Output of a DFT surrogate (not first-principles results).

Calculations on GaN(0001) contacted by TiRe with ML-r²SCAN with HSE06 band edges (remark: this method failed a lab check) yield a φBn of 0.30 eV.

Calculations on ordered Ca₂Ge₀.₅Si₀.₅ (R-3m, rhombohedral) with ML-r2SCAN meta-GGA yield a formation energy per atom of -0.60 eV/atom.

With ML-r²SCAN with HSE06 band edges, we obtain for BP(001) contacted by ZrNi₂Ga (remark: this method failed a lab check) a φBn of 1.15 eV.

With an ML model of the study of a defect (r²SCAN+rVV10, against HSE06's band edges), we obtain for interstitial H in GeS2 (P-3m1) (remark: further charges may be stable) a defect formation energy (DFE) with EF at the center of the band gap, under defect-favoring growth conditions of 0.51 eV.

Calculations on SrZrO3/KNbO3 on SrHf0.75Ti0.25O3(001) with an ML model of a dielectric-dependent hybrid with spin–orbit coupling (remark: this method failed a lab check) yield a barrier height for holes going from the first layer to the second layer of -0.64 eV.

Calculations on Ca₂Li₃AsO₆ (C2/m, monoclinic) with ML-r2SCAN meta-GGA yield a total (electronic + ionic) dielectric constant of 15.3.

Calculations on P6/mmm ThNi2(10-11) on Fm-3m MgO(100) with ML-r²SCAN+rVV10 with HSE06 band edges (remark: this method failed a lab check) yield a φBn of 2.54 eV.

Calculations on MgCuCaF₆ (Pca2₁, orthorhombic) with ML-r²SCAN+U yield a formation energy per atom of -3.32 eV/atom.

Calculations on Ca₅La₄Co₂AsAu₃ (I4/mmm, tetragonal) with ML-r2SCAN meta-GGA yield a compression modulus of 45.4 GPa.

Calculations on Li2Y2Fe2ClF9 (P4/mmm) with ML-r2SCAN meta-GGA yield an optical permittivity ε_opt of 2.69.

Calculations on Co₃FeY₂Si₄ (P-4m2, tetragonal) with ML-r2SCAN meta-GGA yield a compression modulus of 144 GPa.

Calculations on the (10-11) surface plane of yttrium orthoferrite (YFeO₃) (R-3c, rhombohedral) (from the bulk band edges) with ML-HSE06 hybrid DFT yield an IP of 6.12 eV.

Calculations on the In₀.₁₈₇₅Al₀.₀₆₂₅Ga₀.₇₅As/ZnSe heterojunction, pseudomorphic on InP(001) with ML-HSE06 with spin–orbit coupling (remark: this method failed a lab check) yield a barrier height for holes going from the first layer to the second layer of 0.79 eV.

Calculations on C₁₁H₁₈O₃S₂ (C2, monoclinic) with ML-r²SCAN+rVV10 yield a predicted Eg of 4.09 eV.

Calculations on Cr4Si8AgIr (C2221) with ML-r2SCAN meta-GGA yield an intraband plasma frequency of 1.48 eV.

With an ML model of a dielectric-dependent hybrid with spin–orbit coupling, we obtain for NaTaO3/SrSnO3 on KTa0.75Nb0.25O3(001) (remark: this method failed a lab check) a barrier height for holes going from the first layer to the second layer of 0.50 eV.

Calculations on Co₂SrCs₃F₉ (P-3m1, trigonal) with ML-r²SCAN+U yield a hole effective mass mp* of 48 mₑ.

With an ML model of a dielectric-dependent hybrid with spin–orbit coupling, we obtain for the AgNbO₃/Sr₀.₅Pb₀.₅Hf₀.₅Ti₀.₅O₃ heterojunction, pseudomorphic on SrTiO₃(001) (remark: this method failed a lab check) a barrier height for holes going from the first layer to the second layer of -0.18 eV.

Calculations on HfLu₇C₁₁N₂₃ (C2/m, monoclinic) with ML-r2SCAN meta-GGA yield a hole effective mass mp* of 2.12 mₑ.

Calculations on MgTbHP₃O₁₀ (C2/c, monoclinic) with ML-r²SCAN+U yield a CBM effective mass of 0.69 mₑ.

With ML-r²SCAN+D3, we obtain for glassy Ge₂₇Se₆₂S₁₁ (at.%) (remark: a learned potential made the glass) a per-atom formation energy of -0.16 eV/atom.

Calculations on Sr₃Rb₂Cl₈ (C2/m, monoclinic) (at a temperature of 300 K) with ML-r²SCAN+U+rVV10 yield a lattice thermal conductivity without isotope scattering of 1.02 W/mK.

With ML-RPBE, we obtain for a (001)-oriented Rh₃TaZr₂ surface (Immm, orthorhombic) a DFT (RPBE) adsorption energy for S* of -2.46 eV.

Calculations on monolayer GaS on Rh(111) with ML-r²SCAN+rVV10 yield a work of adhesion W_adh for rigid separation of 1.23 J/m^2.